Surrogate-model predictions

Pt(111) on B-ended Ta2B(001) (CuAl2 structure) / surrogate r2SCAN+rVV10 (remark: this method has passed no lab check, and failed one on pairs that react) / work of interfacial separation per unit area: 4.8 J/m²
Pm3̄m LaMg(110) on a P6₃/mmc Hf(0001) substrate / surrogate r2SCAN+rVV10 / interface separation energy: 2.51 J/m²
Au(111)/ZnTiO₃(101̄4) interface / surrogate r2SCAN+rVV10 (remark: this method failed a lab check: a work of adhesion's change between two substrates) / work of interfacial separation per unit area: 0.73 J/m²
P63/mmc Ho(10-10) on P4/mmm CoPt(100) / surrogate r2SCAN+rVV10 / interface separation energy: 4.89 J/m²
AgMg(110)/Na₂O(110) interface / surrogate r2SCAN+rVV10 (remark: this method failed a lab check: a work of adhesion's change between two substrates) / work of interfacial separation per unit area: 1.14 J/m²
I4/mmm Sr₄As₂O(001) on a P6₃mc MgTe(112̄0) substrate / surrogate r2SCAN+rVV10 / interface separation energy: 0.56 J/m²
P3̄1c Ti₃O(101̄0) on a R3̄m B₆O(101̄1) substrate / surrogate r2SCAN+rVV10 (remark: this method failed a lab check: work of separation) / interface separation energy: 3.9 J/m²
P4/nmm InBi(001) on a Fm3̄m Fe₃Si(111) substrate / surrogate r2SCAN+rVV10 / interface separation energy: 1.84 J/m²
Im3̄m Cr(100) on a R3̄m PdCoO₂(011̄5) substrate / surrogate r2SCAN+rVV10 / interface separation energy: 4.03 J/m²
Cu(001)/ThO₂(111) interface / surrogate r2SCAN+rVV10 (remark: this method failed a lab check: a work of adhesion's change between two substrates) / work of interfacial separation per unit area: 1 J/m²
Fm3̄m Ir(111) on a P6₃/mcm Y₅Si₃(0001) substrate / surrogate r2SCAN+rVV10 / interface separation energy: 4.37 J/m²
Fd3̄m MgCu₂(111) on a P4₂/nmc HgI₂(001) substrate / surrogate r2SCAN+rVV10 (remark: this method failed a lab check: work of separation) / interface separation energy: 1.32 J/m²